Estimates, from a fitted model

# ML-estimated formation enthalpy [eV per atom]; ML-estimated Debye temperature [kelvins]
HGeBr, -0.32 155
PH5, 0.05 231
NiH8SO8, -1.2 448
BeFe2O4, -2.1 658
Mn4Ge11, -0.05 375
La0.39Y0.61, -0.05 185
CoPdSi4, -0.34 458
SiNi3Ag2O6, -1.5 373